Surrogate-model predictions for possibly hypothetical materials (not first-principles results)

When RbBaFe<sub>3</sub>O<sub>6</sub> [C222<sub>1</sub>] is calculated with ML-r²SCAN, the hole effective mass is 7.3 m_0. When CsSr<sub>4</sub>YAs<sub>4</sub> [P6<sub>3</sub>/mmc] is calculated with ML-r²SCAN, the B<sub>0</sub> is 32.2 GPa. We ran ML-PBEsol on Ti<sub>3</sub>S<sub>5</sub> [C2/m] and found that its B<sub>0</sub> is 74 GPa. We ran ML-HSE06 with spin-orbit coupling where it matters, averaged at 300 K, over all directions on SnGe<sub>3</sub>Sb<sub>2</sub>Se<sub>5</sub> [Pmn2<sub>1</sub>] and found that its HSE06 mean hole effective mass m<sub>h</sub>* is 0.44 m_0. When a UO<sub>2</sub>(O<sub>2</sub>)·4H<sub>2</sub>O(100) slab [C2/c] is calculated with ML-r²SCAN+rVV10, the E<sub>surf</sub> is 0.29 J/m². We ran ML-r²SCAN on bismuth(III) arsenate [I4<sub>1</sub>/amd] and found that its static relative permittivity is 32.5. When the point defect V<sub>Sc</sub><sup>0</sup> in Ba<sub>2</sub>MgScAsO<sub>6</sub> [C2/c] (Sc-rich) is calculated with ML-r²SCAN, the formation enthalpy is 10.30 eV. When AgMg<sub>2</sub>AlS<sub>4</sub> [I-42m] is calculated with ML-r²SCAN, the clamped-ion dielectric permittivity ε(∞) is 4.47. We ran ML-r²SCAN on KLiCaCoH<sub>7</sub> [C2/m] and found that its m<sub>e</sub>* is 0.93 m_0. We ran ML-r²SCAN+rVV10 on amorphous Nb<sub>15.1</sub>W<sub>6.3</sub>Bi<sub>5.1</sub>Ga<sub>3.6</sub>O<sub>69.8</sub> (remark: a learned potential made the glass) and found that its mass per unit volume is 5.22 g/cm³. We ran ML-r²SCAN on RhPS<sub>4</sub> [P-42<sub>1</sub>m] and found that its predicted E<sub>gap</sub> is 1.42 eV. When BaGeSe<sub>3</sub>S<sub>2</sub> [C2/m] is calculated with ML-r²SCAN, the mean κ<sub>lat</sub> at 300 K with no phonon–isotope scattering (r2SCAN phonon BTE) is 0.72 W/(m K).